monoclinic Zr10Zn5Fe2Ru3 in C2 by ML-r2SCAN meta-GGA → formation energy per atom -0.33 eV/atom
orthorhombic CuH3IO6·H2O in P2_12_12_1 by ML-r²SCAN+rVV10 → formation energy per atom -0.80 eV/atom
triclinic BaTiV2O6 in P-1 by ML-r²SCAN+U → formation energy per atom -2.94 eV/atom
trigonal Sn3Sb2 in P-3m1 by ML-r²SCAN+rVV10 → formation energy per atom 0.02 eV/atom
orthorhombic La5In in Cmmm by ML-r2SCAN meta-GGA → formation energy per atom -0.22 eV/atom
C6H6S6 in P21/c by ML-r²SCAN+rVV10 → formation energy per atom 0.07 eV/atom
monoclinic Dy2O3 in C2/m by ML-r2SCAN meta-GGA → formation energy per atom -3.88 eV/atom
monoclinic ScPd in C2/m by ML-r2SCAN meta-GGA → formation energy per atom -0.85 eV/atom
Ba9Rh4 in I4/m by ML-r2SCAN meta-GGA → formation energy per atom -0.17 eV/atom
Sc2CoCuSb4 in Amm2 by ML-r2SCAN meta-GGA → formation energy per atom -0.45 eV/atom
tetragonal VIn3 in P4_2/mnm by ML-DFT-LDA → formation energy per atom 0.00 eV/atom
rhombohedral MgThGe3O9 in R-3 by ML-r2SCAN meta-GGA → formation energy per atom -2.50 eV/atom
Ba5Ti2RhAu2 in Pm-3m by ML-r2SCAN meta-GGA → formation energy per atom -0.29 eV/atom
trigonal Y3Co2Zn in P-3m1 by ML-r2SCAN meta-GGA → formation energy per atom -0.18 eV/atom
tetragonal Lu5Ge3 in I4/mcm by ML-r2SCAN meta-GGA → formation energy per atom -0.80 eV/atom
orthorhombic BiHf3Si3BO16 in Pnma by ML-r²SCAN+rVV10 → formation energy per atom -2.97 eV/atom
tetragonal KTlGeTe5 in I4/mcm by ML-r2SCAN meta-GGA → formation energy per atom -0.39 eV/atom
triclinic Na4LiNiSe6F in P1 by ML-r2SCAN meta-GGA → formation energy per atom -1.09 eV/atom
monoclinic IrPt3Si4 in Pm by ML-r2SCAN meta-GGA → formation energy per atom -0.74 eV/atom
LiPH2Se2 in C2/m by ML-r²SCAN+D4 → formation energy per atom -0.43 eV/atom
monoclinic LaRe3O12 in C2/c by ML-r²SCANh → formation energy per atom -2.09 eV/atom
Sr2Ni4Zn3Ga in P-4m2 by ML-r2SCAN meta-GGA → formation energy per atom -0.21 eV/atom
orthorhombic Ca5LaMg2Ga12Cu in Cmcm by ML-r2SCAN meta-GGA → formation energy per atom -0.50 eV/atom
orthorhombic CaMg3Bi3 in Cmmm by ML-r2SCAN meta-GGA → formation energy per atom -0.46 eV/atom